Machine-learning estimates, not calculations

Fd-3m YPt2(100) on P63/mmc Dy(10-10)
functional: estimated r2SCAN+rVV10
ideal work of separation: 3.4 J/m^2

hexagonal La(0001)/cubic ZrN(100) interface
functional: estimated r2SCAN+rVV10
ideal work of separation: 2.1 J/m^2